Estimates for ideal, clean interfaces

Within ML-predicted r2SCAN+rVV10, Pnma IrSi(101) on Pm-3m LuPd(100) is found to have an ideal work of separation (W_sep) of 3.99 J/m².
HoRh (100) deposited on LaMg (110) was studied in ML-predicted r2SCAN+rVV10, where its ideal work of separation (W_sep) equals 3.17 J/m².